Estimates, from a fitted model

Each compound, then its ML-estimated high-frequency dielectric constant
Pb0.74Sn0.26Te, 36.7
MoCa3N4, 5.1
InSr2PN4, 4.99
Sn0.0425Co0.8075V2Se4, 15.1
CaH1.2Cl0.8, 3.68
V6MgNa2Se2O21, 3.98
Mg2Sn0.19Ge0.81, 14.7
ZrFeH6, 8.1
Na0.99Cs0.01OH, 2.25
Pr1.9Y0.1O3, 4.22
Rh2FeS4, 15.8
ordered Sn0.5Ge0.5O2, 3.91
Cr2Te4S11, 9.6
Hf0.7Y0.3O1.9, 4.24
Eu0.95Ba0.05O, 7.6
W18O48.98Li0.02, 6.0
Cs6Te3I19Br3, 5.7
TlRbLiBr3, 3.29
Ge3O7Ti2, 5.6
YNdO3, 4.12
YKO2, 3.28
MnInGaS4, 5.4
SbN, 10.3
HoBi2O4, 5.4
AgMnH6O7, 4.16
Tb2AlFeS6, 6.7
GeC, 7.3
BaGeSe3, 5.9
I3Sc, 4.79
RhScF6, 2.55
K1.9Tl0.1CoS2, 3.82